monoclinic CsIn5S8 in C2/m, No. 12, In_Cs by ML-DD-RSH-CAM (remark: further charges may be stable) => acceptor ionization energy (0/1−) 2.4 eV
monoclinic BaMnB2O5 in P21/c, No. 14, B_Mn by ML-DD-RSH-CAM (remark: further charges may be stable) => acceptor ionization energy (0/1−) 5.3 eV
As3N5 in C2/c, N vacancy by ML-HSE06 (remark: further charges may be stable) => acceptor ionization energy (0/1−) 1.8 eV
GaPO4 in F-43m, Mg on P's site by ML-HSE06 (remark: further charges may be stable) => acceptor ionization energy (0/1−) 1.9 eV